Properties predicted by machine learning for possibly hypothetical materials:

[an ML model of a learned potential] amorphous Si54Y20Sc21Al5 oxide: volumetric mass density = 3.18 g/cc
[an ML model of a learned potential] melt-quenched amorphous Si26.7Al6.3Sr2.1O64.9: volumetric mass density = 2.40 g/cc